Estimated by a model fitted to DFT

* CaTi2O4 (010) (Cmcm) on top of Si (100) (Fd-3m): estimated r2SCAN+rVV10 (remark: this method failed a lab check: work of separation) work of separation 2.04 J/m^2
* Cr2AlC (0001) (P6_3/mmc) on top of TaB (001) (Cmcm): estimated r2SCAN+rVV10 work of separation 4.96 J/m^2